Approximate values from a learned model for real and hypothetical materials (not first-principles results)

[ML-r2SCAN] monoclinic Ti2Si3Po15O40 (#10), Po_Si + Si_Po antisite pair, charge: 0: formation energy of a close antisite pair = 1.81 eV
[ML-r2SCAN] orthorhombic PrPt (010) surface (#62): ΔE_H* (r2SCAN) = -0.62 eV
[ML-r2SCAN] orthorhombic BiAsSe (#62), V_Se[0], at the Se-rich extreme: defect formation enthalpy ΔH_f = 1.51 eV
[ML-r2SCAN+rVV10] monolayer α-In2Se3 (tetrahedral In down) on Ti(0001): unrelaxed W_sep = 6.12 J/m²
[ML-r2SCAN with hybrid band edges] amorphous Mg0.7Zr0.3O1.3 on 4H-SiC (remark: a learned potential made the glass; this method failed a lab check): electron barrier from the semiconductor into the insulator = 0.36 eV
[ML-r2SCAN] orthorhombic LaIn5Ga2 (#71): ω_p = 5.21 eV
[ML-r2SCAN] tetragonal PmBiAs2O8 (100) surface (#119): r²SCAN adsorption energy of CO = -0.34 eV
[ML-r2SCAN] cubic Na2SrSiO4 (#198): ΔH_f = -2.71 eV/atom
[ML-DD-RSH-CAM with spin-orbit coupling] monoclinic C7H8BrNO2S (#14): predicted band gap E_g = 6.34 eV
[ML-r2SCAN] cubic LaZn3Cu9Ge3S3 (#221): ΔH_f = -0.26 eV/atom
[ML-r2SCAN with HSE06 band edges] YSn3 deposited on AlGaAs2(001) (remark: this method failed a lab check): Schottky barrier to the conduction band = 0.67 eV
[ML-r2SCAN] amorphous Ta50Mg38B12 oxynitride with 30% N (remark: a learned potential made the glass): static k value = 16.7
[ML-r2SCAN+rVV10] NaBaTaNbO5N (P4mm): m_h = 1.11 m₀
[ML-r2SCAN] orthorhombic K2LiP (#63): CBM effective mass = 0.267 m₀
[ML-r2SCAN] Cd4Se3S (Pmn21): ε(0) = 9.6
[ML-DD-r2SCANH with spin-orbit coupling] monoclinic Mo7SiS16 (#8): predicted band gap E_g = 1.08 eV
[ML-r2SCAN] Ga deposited on ZnO(10-10): interfacial energy = 0.52 J/m²
[ML-r2SCAN] rhombohedral InCu2HgPd4S6 (#160): modulus of rigidity = 21.0 GPa
[ML-r2SCAN+rVV10] Re(0001)–α-silicon nitride-type Si3N4(10−10) interface (remark: this method failed a lab check): ideal work of separation (W_sep) = 2.72 J/m²
[ML-r2SCAN+U] CeCr(BO3)2 (R-3) (remark: without LO-TO splitting): top zone-centre optical mode = 1242 cm^-1
[ML-r2SCAN+rVV10] amorphous 62.1SiO2·16.1K2O·8.1P2O5·13.7BaO (remark: a learned potential made the glass): elastic modulus = 38.2 GPa
[ML-r2SCAN with HSE06 band edges] triclinic MgBeSb2O7 (#2), V_Sb (remark: further charges may be stable): (+1/0) donor level above the valence band = 1.43 eV
[ML-r2SCAN+rVV10 with HSE06 band edges] P213 RuSi(110) on F-43m SiC(110): hole barrier from the film into the substrate = 1.52 eV
[ML-r2SCAN] rhombohedral Mo7Ge (02-21) surface (#166): surface energy σ = 2.83 J/m²
[ML-r2SCAN+rVV10 with HSE06 band edges] film of Tm(0001) (P63/mmc) on Sr2B2O5(001) (P21/c) (remark: this method failed a lab check; 4f levels left out): Schottky barrier to the conduction band = 0.90 eV
[ML-r2SCAN] trigonal Ac2O2(CN2) (#164), (01-11) facet: surface energy σ = 0.64 J/m²
[ML-HSE06+D3] orthorhombic K2CaCe2ZnBr12 (#33): ΔH_f = -1.95 eV/atom
[ML-r2SCAN] V-doped Pt at 550 K: Gibbs free energy of grain boundary segregation = 0.00 eV
[ML-HSE06] monoclinic NiSnO3 (10-2) surface (#11), from the bulk band edges: E_vac − E_VBM = 7.51 eV
[ML-DD-RSH-CAM with spin-orbit coupling] tetragonal Fr3AlCd6Ga2O12 (#139): predicted band gap E_g = 3.34 eV
[ML-r2SCAN+rVV10 with HSE06 band edges] film of ThRh3(110) (Pm-3m) on SrBi2O4(100) (C2/m) (remark: this method failed a lab check): Schottky barrier to the conduction band = 0.72 eV
[ML-r2SCAN] GaAl2 deposited on β-Ga2O3(-201): interfacial energy = -2.58 J/m²